Machine-learning estimates, not calculations

A complex of interstitial vanadium and a lutetium-on-hafnium substitution in monoclinic hafnium oxide was studied in ML-hybrid DFT (HSE06) (remark: shallow levels aren't counted), where its (+2/+1) CTL below the CBM equals 3.01 eV.

An iron–arsenic defect pair (Fe_i–As_O) in quartz (silica) (P3221, #154) was studied in estimated hybrid DFT (HSE06) (remark: shallow levels aren't counted), where its (+3/+2) CTL below the CBM equals 7.33 eV.

A chlorine–ruthenium defect pair (Cl_i–Ru_Si) in diamond cubic silicon was studied in estimated hybrid DFT (HSE06) (remark: shallow levels aren't counted), where its (+1/0) CTL below the CBM equals 0.34 eV.

Within ML-estimated hybrid DFT (HSE06), an aluminum–arsenic defect pair (Al_i–As_Al) in wurtzite aluminum nitride (remark: shallow levels aren't counted) is found to have a (+3/+2) CTL below the CBM of 2.99 eV.

Within surrogate hybrid DFT (HSE06), C on N's site next to Si on N's site in wurtzite GaN (P63mc) (remark: shallow levels aren't counted) is found to have a (−1/−2) CTL below the CBM of 0.94 eV.

A phosphorus–arsenic defect pair (P_Si–As_C) in 4H-silicon carbide was studied in surrogate hybrid DFT (HSE06) (remark: shallow levels aren't counted), where its (+2/0) CTL below the CBM equals 0.59 eV.

A copper–yttrium defect pair (Cu_i–Y_Zr) in ordered Hf0.5Zr0.5O2 (Pc, #7) (an ordered alloy) was studied in ML-hybrid DFT (HSE06) (remark: shallow levels aren't counted), where its (0/−2) CTL below the CBM equals 0.69 eV.

A sodium–tellurium defect pair (Na_i–Te_C) in diamond (carbon) was studied in estimated hybrid DFT (HSE06) (remark: shallow levels aren't counted), where its (+3/+2) CTL below the CBM equals 3.61 eV.

Within ML-hybrid DFT (HSE06), Ge on B's site next to Mg on B's site in h-BN (P63/mmc) (remark: shallow levels aren't counted) is found to have a (+2/+1) CTL below the CBM of 5.29 eV.

Cd on Al's site next to S on O's site in alpha-Al2O3 (R-3c) was studied in ML-predicted hybrid DFT (HSE06) (remark: shallow levels aren't counted), where its (0/−1) CTL below the CBM equals 5.72 eV.

A rhenium–lithium defect pair (Re_Zr–Li_Zr) in monoclinic zirconia (P21/c, #14) was studied in ML-predicted hybrid DFT (HSE06) (remark: shallow levels aren't counted), where its (+3/+2) CTL below the CBM equals 4.7 eV.

A hydrogen–hydrogen defect pair (H_i–H_i) in rocksalt magnesium oxide was studied in estimated hybrid DFT (HSE06) (remark: shallow levels aren't counted), where its (+2/0) CTL below the CBM equals 2.77 eV.

Within ML-estimated hybrid DFT (HSE06), Ba on Ga's site next to Y on Ga's site in zinc-blende GaAs (F-43m) (remark: shallow levels aren't counted) is found to have a (+1/0) CTL below the CBM of 1.09 eV.

Within ML-predicted hybrid DFT (HSE06), a titanium–carbon defect pair (Ti_Si–C_Si) in disilicon dinitride oxide (Cmc21, #36) (remark: shallow levels aren't counted) is found to have a (+1/0) CTL below the CBM of 5.96 eV.